Estimates, from a fitted model

ML-estimated bulk modulus [GPa]
RbB<sub>6</sub> is 132
SnP2 is 52
CaCd2 is 41.1
NaP<sub>3</sub> is 18.6
Ge<sub>7</sub>Mo<sub>3</sub> (Im-3m, #229) is 162
Cr2Co4O9 is 129
Lu2Ag12B7 is 121
Sr0.06Ca0.94Ga2O4 (C2/c) is 88